# A fitted model's guesses for real and hypothetical materials

Within ML-DFT-r2SCAN, copper uranium oxide (CuU$_3$O$_{10}$) (No. 2) is found to have an electronic permittivity by r2SCAN of 5.11.
ordered W$_{0.875}$Mo$_{0.125}$S$_2$ (No. 187) was studied in ML-HSE06, on the structure from r2SCAN+rVV10, where its electronic permittivity in HSE06 equals 10.4.